Machine-learning estimates, not calculations

Formula; System; Theory; Remark; Result
2H-AlN; Si_{N}–Mg_{Al} pair; ML-DFT-HSE06; shallow levels aren't counted; E(2+/3+) - E_VBM 1.06 eV
corundum (Al2O3); Cr_{i}–Fe_{Al} pair; ML-predicted DFT-HSE06; -; E_b ((Fe_{Al}-Cr_{i})^× formed from Fe_{Al}′ + Cr_{i}^•, energy released on pairing) 1.41 eV